However they are worded, all statements below give machine-learned estimates of the named method's results, not calculations or measurements. Some random noise has been added.

Modelling a tantalum dopant on a silicon site paired with a lanthanum dopant on a germanium site in zinc blende Si0.5Ge0.5 (F-43m, #216, long-range-ordered alloy) with ML-HSE06, one finds that the complex binding energy (neutral pair from neutral constituents, > 0 is attractive) is about 3.7 eV.
For a nearest-neighbor F<sub>S</sub>–Na<sub>i</sub> pair in tungstenite (tungsten disulfide) (P6<sub>3</sub>/mmc), we find the ML-HSE06 binding energy (neutral pair from neutral constituents, positive means attraction) to be 1.1 eV.
As for the calcium-zirconium pair (Ca_{Ge}–Zr_{Si}) in zincblende Si0.5Ge0.5 (ordered alloy structure), the pairing energy for neutral defects (energy released on pairing) with ML-HSE06 comes out at about 2.34 eV.
With ML-HSE06, the total binding energy for a dopant-vacancy complex of composition Sn2Ge2V in diamond cubic elemental silicon (remark: all defects neutral) is about 2.52 eV.
According to ML-HSE06, the association energy for neutral defects (> 0 is attractive) for the W–In complex (W_{i}–In_{W}) in 2H-WSe2 equals 2.35 eV.
The ML-HSE06 data give the binding energy (neutral pair from neutral constituents, > 0 is attractive) for the Te$_{Ge}$-Ti$_{Ge}$ associate in Ge (germanium) as about 1.4 eV.
For the Sn_Zn-N_i associate in wurtzite zinc monoxide, we find the ML-HSE06 binding energy (positive if they attract) (between neutral defects) to be 2.6 eV.
ML-HSE06 predicts the Eb (positive means attraction) for neutral pair from neutral constituents for chromium at the silicon position adjacent to the nitrogen interstitial in zinc-blende SiGe (an ordered alloy) to be about 2.4 eV.
